Estimates for ideal, clean interfaces

Within surrogate r²SCAN+rVV10, Bi(0001) on a Ga-terminated Ti2GaC(0001) substrate (remark: this method has passed no lab check, and failed one on pairs that react) is found to have an interfacial work of separation of 0.8 J m-2. an AlP(100)/SrMoO4(001) stack was studied in surrogate r²SCAN+rVV10, where its interfacial work of separation equals 1.4 J m-2. Within surrogate r²SCAN+rVV10, R-3m KErTe2(10-14) on P63mc BeO(11-20) is found to have an interfacial work of separation of 0.5 J m-2. Within surrogate r²SCAN+rVV10, a Pd13Te3(100)/AlSb(100) stack (remark: this method failed a lab check: work of separation) is found to have an interfacial work of separation of 2.8 J m-2. Within surrogate r²SCAN+rVV10, a CoF2(100)/KBr(110) stack is found to have an interfacial work of separation of 0.7 J m-2. Within surrogate r²SCAN+rVV10, a NbAs(001)/NiSi(011) stack is found to have an interfacial work of separation of 3.8 J m-2. a Cr(111)/Bi2Se3O10(100) stack was studied in surrogate r²SCAN+rVV10 (remark: this method failed a lab check: work of separation), where its interfacial work of separation equals 4.3 J m-2. Within surrogate r²SCAN+rVV10, a Cs2P3(001)/TiS2(0001) stack is found to have an interfacial work of separation of 0.4 J m-2. Within surrogate r²SCAN+rVV10, a La2O2Te(103)/tetragonal GeO2(110) stack is found to have an interfacial work of separation of 1.1 J m-2. Within surrogate r²SCAN+rVV10, a Co2Si(100)/hexagonal YSi2(10-11) stack is found to have an interfacial work of separation of 3.9 J m-2. a MoSi2(001)/FePd(101) stack was studied in surrogate r²SCAN+rVV10, where its interfacial work of separation equals 3.8 J m-2. a ZrTe2(0001)/cubic ZnS(110) stack was studied in surrogate r²SCAN+rVV10 (remark: this method failed a lab check: work of separation), where its interfacial work of separation equals 0.2 J m-2. Zr(0001) on an Al-terminated Ti2AlC(0001) substrate was studied in surrogate r²SCAN+rVV10 (remark: this method has passed no lab check, and failed one on pairs that react), where its interfacial work of separation equals 3.4 J m-2. a Te2SO7(010)/HgI2(001) stack was studied in surrogate r²SCAN+rVV10, where its interfacial work of separation equals 0.1 J m-2. CoAl(110) on a Mo-terminated MoB2(0001) substrate was studied in surrogate r²SCAN+rVV10 (remark: this method has passed no lab check, and failed one on pairs that react), where its interfacial work of separation equals 4.6 J m-2. a TiB2(10-11)/InAs(110) stack was studied in surrogate r²SCAN+rVV10 (remark: this method failed a lab check: work of separation), where its interfacial work of separation equals 1.6 J m-2.